Output of a DFT surrogate for possibly hypothetical materials (not first-principles results).

A dilute Sn solute in Zr (P63/mmc) was studied in ML-r²SCAN, where its E_sol relative to the pure solute element equals -1.3 eV.

Within ML-r2SCAN+rVV10, amorphous Zr77H23 at 2.326 g/cm³ (remark: a learned potential made the glass) is found to have a Young's modulus E of 86 GPa.

amorphous Bi58Ta34Al8 oxide was studied in ML-r2SCAN with HSE06's shift (remark: a learned potential made the glass; this method failed a lab check), where its predicted Tauc band gap equals 3.8 eV.

The (0001) surface plane of cesium lanthanum selenide (Cs4La10Se11) (P-3m1) was studied in ML-r2SCAN+rVV10, where its work function φ equals 2.3 eV.

the Ag(111)/1L-ZrNCl contact was studied in ML-r2SCAN+rVV10 with HSE06 band edges (remark: this method failed a lab check), where its n-type Schottky barrier equals 0.1 eV.

sodium indium platinum oxide (Na10In4Pt2O15) (P-42m) was studied in ML-r²SCAN, where its direction-averaged phonon thermal conductivity of the isotopically pure crystal at 300 K from the Boltzmann transport equation with r2SCAN equals 4 W/m·K.

Within ML-r2SCAN+rVV10 with HSE06 band edges, YVO4(100) (I41/amd) deposited on BaSnO3(110) (Pm-3m) is found to have a valence band offset ΔEv (positive if lower in BaSnO3) of -0.6 eV.

amorphous C74Nb26 (ρ = 2.254 g/cm³) was studied in ML-r2SCAN+rVV10 (remark: a learned potential made the glass), where its formation energy E_f equals 0.3 eV per atom.

the interface of La0.5Bi0.5ScO3 with LaIn0.5Lu0.5O3, (001) orientation, at the in-plane lattice constant of Ca0.5Pb0.5Sn0.5Ti0.5O3 was studied in an ML model of a dielectric-dependent hybrid with spin–orbit coupling (remark: this method failed a lab check), where its conduction band offset ΔEc (positive if lower in La0.5Bi0.5ScO3) equals 1.8 eV.

The (201) surface plane of BaSO4 (Pnma) was studied in ML-r²SCAN, where its E_vac − E_VBM equals 6.9 eV.

Within ML-r2SCAN+rVV10, a Pb(001) coating on IrO2(100) (remark: this method failed a lab check) is found to have a separation work of 1.9 J/m².

the interface of SrHf0.75Ge0.25O3 with La0.5Bi0.5GaO3, (001) orientation, at the in-plane lattice constant of CaTiO3 was studied in an ML model of a dielectric-dependent hybrid with spin–orbit coupling (remark: this method failed a lab check), where its conduction band offset ΔEc (positive if lower in SrHf0.75Ge0.25O3) equals -1.4 eV.